Surrogate-model predictions (not first-principles results):

## Ni3AuN (Pm-3m), (100) surface
ML-r2SCAN results
electron work function: 4.91 eV

## Mg4NiPb (Immm)
ML-r2SCAN results
E_f: -0.08 eV/atom

## Td-MoTe2–monolayer GeS interface
ML-r2SCAN+rVV10 with HSE06 band edges results
remark: this method failed a lab check
Schottky barrier to the conduction band: 1.64 eV

## ZnZrN2 (P3m1), Fe substituting for Zn
ML-r2SCAN with HSE06 band edges results
remark: further charges may be stable
ε(+/0) − Ev: 1.48 eV

## RbCu2VSeS3 (Ama2)
ML-DD-r2SCANH with spin-orbit coupling results
estimated band-gap energy: 2.39 eV

## Si covered by amorphous Er0.5Zn0.5O0.91N0.23
ML-r2SCAN with hybrid band edges results
remark: a learned potential made the glass; this method failed a lab check; 4f levels left out
electron injection barrier: 0.41 eV

## amorphous Ge9Te91
ML-r2SCAN+D3 results
remark: a learned potential made the glass
energy of formation: 0.10 eV/atom

## V5GaSn2O18 (P1)
ML-r2SCAN+U+rVV10 results
static relative permittivity: 9.8

## melt-quenched amorphous Ge–Te–Se–S (24 at.% Ge, 37 at.% Te, 21 at.% Se and 18 at.% S)
an ML model of a learned potential results
density: 4.37 g/cc

## Ir2PdAl3 (Cmmm)
ML-r2SCAN results
estimated band-gap energy: 0.00 eV

## melt-quenched amorphous Nb0.48Te0.35Lu0.17Ox
ML-r2SCAN results
remark: a learned potential made the glass
static k value: 20.6

## VIn2 (P6222)
ML-r2SCAN, from the Fermi surface results
average plasma frequency ωp: 2.14 eV

## Ge17Se2 (R-3m)
ML-HSE06 results
estimated band-gap energy: 0.48 eV

## Mn2O(PO4) (Pnma)
ML-r2SCAN+U and HSE06 results
static relative permittivity: 9.8

## Ca2BiF (P21/c), Ni on Bi's site
ML-HSE06 results
remark: further charges may be stable
ε(0/-) − Ev: 0.56 eV

## NaCa3MgFeGe4O14 (P1)
ML-r2SCAN+U, with HSE06's ε∞ results
static relative permittivity: 10.4

## TlTbSe2 (R-3m)
ML-r2SCAN+rVV10, without spin-orbit coupling, averaged at 300 K, over all directions results
direction-averaged hole mass: 0.276 m0

## melt-quenched amorphous Mg0.48Si0.26La0.26Ox
ML-r2SCAN results
remark: a learned potential made the glass
energy of formation: -3.17 eV/atom

## Sc6As5S (P-6m2)
ML-HSE06 results
estimated band-gap energy: 0.00 eV

## Sr2Mg3S5 (I4/mmm)
ML-r2SCAN results
E_f: -1.88 eV/atom

## melt-quenched amorphous LaNbZrOx (La:Nb:Zr = 82:12:6)
ML-r2SCAN+rVV10 results
remark: a learned potential made the glass
formation energy E_f: -3.62 eV/atom

## PtSiAs (Pbca)
ML-r2SCAN results
incompressibility: 156 GPa

## Y2MnAuO7 (Imma)
ML-r2SCAN+U results
remark: without LO-TO splitting
ω_max(Γ): 709 cm⁻¹

## Cu11Ag3Ge13O38 (Pm)
ML-r2SCAN+U results
estimated band-gap energy: 1.30 eV

## La2FeIrSi4 (Amm2)
ML-r2SCAN results
plasma frequency: 2.02 eV

## Pt2Mo3B3 (Ibam), (101) slab
ML-r2SCAN results
surface formation energy: 2.36 J m⁻²

## orthorhombic AlInN2 (100) [wurtzite (11-20)]/tetragonal BaTiO3 (110), coincidence cell 2
ML-r2SCAN+rVV10 with HSE06 band edges results
Ev(film) - Ev(substrate): 1.86 eV

## K0.5Na0.5TaO3/AgNb0.75Sb0.25O3 heterostructure on a (001) SrTiO3 substrate
an ML model of a dielectric-dependent hybrid+SOC results
remark: this method failed a lab check
Ec(second layer) - Ec(first layer): -0.69 eV

## amorphous Zn80Al14Co6 oxide
ML-r2SCAN+rVV10 results
remark: a learned potential made the glass
formation energy E_f: -1.84 eV/atom

## ZnSeTe (Te content 50%)/MgSSe (Se content 50%) heterostructure on a (110) InP substrate
ML-HSE06+SOC results
remark: this method failed a lab check
Ev(first layer) - Ev(second layer): 1.61 eV

## RhSe (P63/mmc)
ML-PBEsol+SOC results
intrinsic resistivity at 300 K: 31.6 micro-ohm cm

## Pnnm CuSe2(010) on I-42m Ag2BaGeS4(001)
ML-r2SCAN+rVV10 with HSE06 band edges results
remark: this method failed a lab check
Schottky barrier to the conduction band: 1.29 eV